These calculated values have been blurred a little, so none is exact.

The table lists the approximate DFT-HSE06 binding energy (positive if they attract) (Fermi level at the conduction band's bottom) for the (V_Ga–Al_Ga) defect complex in InGaZnO4 (P2/m, ordered alloy structure) (remark: Al_Ga–v_Ga can rearrange into a lower defect; v_Ga can rearrange into a lower defect) as about 0.38 eV.
According to approximate DFT-r2SCAN, the binding energy (positive if they attract) (N_O(+2) + v_In(0) → N_O–v_In(+2)) for the (V_In–N_O) defect complex in c-In2O3 equals 5.49 eV.
Q: What is the approximate DFT-r2SCAN binding energy (positive if they attract) (v_O(+2) + v_O(+2) → v_O–v_O(+4)) for a vacancy of O next to a vacancy of O in bixbyite In2O3 (Ia-3)? A: about -1.3 eV.
With exchange and correlation described by approximate DFT-r2SCAN, the binding energy (positive if they attract) (C_N(-1) + H_i(-1) → C_N–H_i(-2)) for C on N's site next to interstitial H in wurtzite AlN (P63mc) is -0.39 eV.
Using approximate DFT-HSE06, we find that the binding energy (positive if they attract) (C_N(-1) + H_i(+1) → C_N–H_i(0)) for the (H_i–C_N) defect complex in h-BN (P63/mmc) is about 3.13 eV.
For the binding energy (positive if they attract) (Fermi level at the host's own trapped hole's level) of the (In_Ga–Ca_Ga) defect complex in β-Ga2O3 (C2/m), approximate DFT-HSE06 yields about -0.1 eV.
